Estimates, from a fitted model

For each compound: ML-estimated fundamental gap [eV]; ML-estimated Hill shear modulus [gigapascals]
InSb0.51P0.49 (F-43m, No. 216): 0.56, 27.1
BaZrSe1.67S1.33 (Pnma, No. 62): 1.5, 30.6
Cu0.3Ga1.8Se2.7: 1.9, 24.6
Ba2Tl0.06As1.94Se5: 1.5, 15.5
In0.2Ga0.8P: 2.2, 48.6
Pr0.4Nd0.6Fe4P12: 0.21, 117
Hg3Br4O (P2_13, No. 198): 2.6, 7.2
K4Mg3H10: 4.7, 24.6
Ba2GeTe4: 1.1, 11.0
Cs2DyAg3Te4: 1.5, 12.9
TiGaO3: 1.5, 77
Rb2HgS2(H2O)2: 2.9, 8.4
YTlSe2: 1.5, 23.7
Zn2W3O8: 1.8, 75
Ta2CdSiS4: 1.3, 43.8
Tl2Ca3S6O18: 5.3, 17.5
Cd0.97Mg0.03Te: 1.6, 13.8
Nd2Te2O7: 3.7, 37.5
Hg0.23Zn0.77Se: 1.5, 24.4
MnBi9Te3O29Au3: 1.9, 37.7
AsS0.95Se0.05: 2.2, 7.9
BaW2Se2O11: 3.7, 26.9
Zn0.714Cu2.06Si0.41Hg0.306Ge0.57Se4: 1.3, 26.8
KScSe2: 2.4, 27.2